Estimated by a model fitted to DFT

formula; symmetry; system; theory; remark; result
bixbyite In2O3; -; Si substituting for In directly beside a single Mn interstitial; ML-predicted HSE06; -; binding energy (positive if they attract) (Si_In(+1) + Mn_i(0) → Si_In–Mn_i(+1)) 0.68 eV
Ge-I; -; single Sb atom replacing Ge with Mg on the Ge sublattice as its nearest neighbour; ML-predicted HSE06; -; stabilization energy of the pair in Mg_Ge(-2) + Sb_Ge(+1) → Mg_Ge–Sb_Ge(-1) 0.81 eV
bulk 2H-MoS2; -; Al on Mo's site next to Y on Mo's site; ML-estimated HSE06; shallow levels aren't counted; energy of the -1/-2 transition below the conduction band bottom 1.11 eV
zinc-blende SiGe; F-43m; one O atom in an interstitial position next to one Ga atom in place of a host Ge atom, an ordered alloy; ML-predicted HSE06; -; binding energy (Fermi level at the conduction band's bottom) 0.12 eV
h-BN; P63/mmc; Hf replacing a B atom paired with a Mg_B substitution; surrogate HSE06; -; binding energy (positive if they attract) (Hf_B(+1) + Mg_B(+1) → Hf_B–Mg_B(+2)) 0.57 eV
cubic InP; F-43m; one As atom in place of a host In atom paired with Te at a site normally held by P at nearest-neighbour distance; estimated HSE06; -; pair binding energy at total charge +1 0.62 eV
cubic GaAs; -; Ta-on-Ga substitution and the Be-on-Ga substitution on neighbouring sites; surrogate HSE06; shallow levels aren't counted; +1/0 charge-state transition energy above the VBM 0.85 eV
β-Si3N4; -; substitutional Al on the Si site directly beside substitutional O on the N site; estimated HSE06; -; association energy for Al_Si(-1) + O_N(+1) → Al_Si–O_N(0) 1.3 eV
rhombohedral LaAlO3; R-3c; Si on the La sublattice adjacent to the C interstitial; ML-estimated HSE06; -; energy gain upon Si_La(+1) + C_i(-1) → Si_La–C_i(0) 2.25 eV
β-Ga2O3; -; Br_O-V_Ga complex; ML-estimated HSE06; -; binding energy (positive if they attract) (Br_O(+1) + v_Ga(-3) → Br_O–v_Ga(-2)) 2.63 eV
zinc-blende GaP; -; Hf occupying one Ga site and Mg occupying one Ga site side by side; estimated HSE06; -; neutral complex dissociation energy 2.62 eV
C; -; Br atom at an interstitial site in the 0 charge state, diamond-cubic; ML-estimated r2SCAN; -; migration barrier 4.98 eV
zircon-type ZrSiO4; -; Ga at a site normally held by Si next to one Zr atom in an interstitial position; ML-predicted HSE06; -; binding energy (positive if they attract) (Fermi level at mid-gap) 2.29 eV
4H-SiC; -; Bi_C-Sb_C pair; ML-HSE06; -; pair binding energy at total charge +2 -0.56 eV
monoclinic HfO2; -; interstitial Mn with Ba on the Hf sublattice as its nearest neighbour; ML-HSE06; -; charge-neutral pair binding energy 4.51 eV
Cu2O; Pn-3m; Be in place of one Cu atom next to a Cd atom occupying a Cu site; ML-HSE06; shallow levels aren't counted; +2/+1 level, VBM-referenced 0.97 eV